Rough figures, taken from calculations and perturbed at random.

In this work, the change in band offsets (germanium relative to silicon) for Sn in place of Ge or Si at the interface of Ge on Si(001) (1.69×10¹⁴ per cm²) at the approximate HSE06 level is about -0.01 eV.
Note on a Ti–Ca defect pair (Ti_Ga–Ca_Ga) in beta-Ga2O3: pair binding energy (positive = bound) for neutral defects with approximate HSE06 is about 3.9 eV.
Note on a Li–Sn defect pair (Li_i–Sn_Hf) in monoclinic HfO2: pair binding energy (positive = bound) for neutral defects with approximate HSE06 is about 1.2 eV.
For a Σ13(510) grain boundary in Mo with C in hole 1 and C for its roomy atom, the approximate r2SCAN per-defect segregation energy is about -0.67 eV.
Entry for a vacancy–Si defect pair (V_O–Si_Ga) in InGaZnO4 (P2/m, chemically ordered alloy): approximate HSE06 (3+/+) thermodynamic transition level below the conduction band edge = about 1.41 eV.
System: Mn in place of Al or In at the interface of In0.5Al0.5As on InP(001) (1.43×10¹⁴ per cm²); functional: approximate r2SCAN; ΔE_seg (InP bulk → interface): 0.00 eV.
For the Mo(Se) alloy at 750 K, the GB segregation free energy at the approximate r2SCAN level of theory is -1.3 eV.
For the p-type Schottky barrier height for Mg3W on amorphous HfO2 (remark: a learned potential made the glass; doubtful), the approximate r2SCAN with HSE06 band edges value is 4.9 eV.
The approximate HSE06 + spin-orbit coupling value of the conduction band discontinuity ΔE_c (positive if higher in the second layer) for ZnSe/Hg0.1875Mg0.8125S on ZnSe(001) is about -0.23 eV.
Result for Ga_Ge or Ga_Si at the Si0.75Ge0.25/Si(110) interface (1.19 x 10^14 cm^-2) (remark: the alloy is an ordered stand-in), approximate HSE06 level, ΔE_seg (Si0.75Ge0.25 bulk → interface): about 0.00 eV.
Using approximate r2SCAN with HSE06 band edges, we find that the n-type Schottky barrier height for the 6H-SiC (000-1)/ScB12 interface (remark: this method failed its lab check) is about 1.62 eV.
Approximate HSE06 + spin-orbit coupling valence band discontinuity ΔE_v (positive if higher in the first layer) for the Zn0.4375Cd0.5625Se0.625Te0.375/ZnTe heterojunction grown on ZnTe(001): -0.22 eV.
In this work, the three-dimensional migration energy for B migration by the interstitial mechanism in GaAs (F-43m, zinc-blende, charge -1) at the approximate r2SCAN level is 1.07 eV.
